Ta2BaO6 -> ML-estimated formation enthalpy: -3.23 eV/atom